WMo3Te6Se2 [P3m1] by ML-r²SCAN+rVV10 (remark: without LO-TO splitting) -> highest zone-center phonon 320 cm-1
CsZnBP₂O₈ [P1̄] by ML-DFT-r2SCAN (remark: without LO-TO splitting) -> highest zone-center phonon 1289 cm-1